At the ML-r²SCAN level, InPd6S (Amm2, No. 38) shows a density of states at the Fermi level with spin-orbit coupling of 0.47 per eV per atom.

At the ML-r²SCAN level, BeZnSn2As4 (I-4) shows a maximum polar-mode LO frequency ω_LO of 489 1/cm.

According to ML-r2SCAN+rVV10, La5AgTe8 (F-43m, No. 216) (at T = 300 K) has a thermal diffusivity α (lattice only) of 0.8 mm²/s.

According to ML-r2SCAN+U, K2La3Ni3HO9 (C2/c) has an energy offset of the next same-spin conduction band of 0.0 eV.

At the ML-r²SCAN level, Ru9Co3Zr10La2 (Cmmm, No. 65) shows an imaginary dielectric function ε_2 (interband only) at 0.5 eV of 51.

At the ML-r²SCAN level, Sc3Mo (Fm-3m, No. 225) shows a largest atom-resolved magnetic moment of 0.5 Bohr magnetons.

According to ML-r²SCAN, SrCu2Si (R-3m) has a ρ_0 × λ of 16 ×10⁻¹⁶ Ω m².

According to ML-r²SCAN, MoVTi4 (C2/m, No. 12) has a predicted SOC-corrected band gap of 0.0 eV.

At the ML-r²SCAN level, PdMg2Nb2O8 (P-1) shows a predicted change in the smallest direct energy gap per unit volumetric strain of 0.7 eV.

At the ML-r2SCAN+rVV10 level, a-GeSbTeSe (atomic ratio Ge:Sb:Te:Se = 19:19:17:45) (remark: a learned potential made the glass) shows a mean number of nearest neighbours of 3.

At the ML-r²SCAN level, AuMgO2 (P63/mmc, No. 194) shows an imaginary dielectric function ε_2 (interband only) at 3 eV of 1.6.

At the ML-r²SCAN level, PtNiHf12N8 (Cmcm, No. 63) shows an imaginary dielectric function ε_2 (interband only) at 1 eV of 39.

At the ML-r2SCAN+rVV10 level, Ba4Be2S4IBr3 (I4/mmm) shows a m_e*[001] of 1.8 m_0.

At the ML-r2SCAN+rVV10 level, tetragonal InGaAs2(001) [zincblende (100)] covered by tetragonal YPO4(100) shows a shortest nearest-neighbour distance across the interface of 2.1 Å.

At the ML-r²SCAN level, Ru4Sr3P4 (Immm, No. 71) shows a largest atom-resolved magnetic moment of 0.29 Bohr magnetons.

At the ML-r²SCAN level, Cs2GeP2 (Ibam) shows a glass limit of κ_lat of 0.29 W m⁻¹ K⁻¹.